Output of a DFT surrogate for materials that may not exist (not simulated directly)

With ML-r2SCAN, we obtain for Y2AlSbO7 [Imma] a ⟨ħω_LO⟩ of 67 meV. Calculations on P2Sn2S5 [P-3m1] with ML-r²SCAN+rVV10 and r²SCAN yield a ⟨ħω_LO⟩ of 21 meV. With ML-r2SCAN, we obtain for LiTcO4 [I4_1/a] a ⟨ħω_LO⟩ of 52 meV. With ML-r2SCAN, we obtain for CaBi(BF4)F6 [P21/c] a ⟨ħω_LO⟩ of 40 meV. Calculations on TeZrSe3 [Pnma] with ML-r²SCAN+rVV10 and r²SCAN yield a ⟨ħω_LO⟩ of 22 meV. With ML-r2SCAN, we obtain for BaEr4Si5O17 [P-1] a ⟨ħω_LO⟩ of 57 meV. Calculations on BaYZnNbO6 [P1] with ML-r2SCAN yield a ⟨ħω_LO⟩ of 66 meV. Calculations on Ba2MoO5 [C2] with ML-r2SCAN yield a ⟨ħω_LO⟩ of 43 meV.